At the ML-r2SCAN+D4 level, an YSc$_{2}$S$_{4}$(131) slab (Cmmm) shows a work function of 3.49 eV.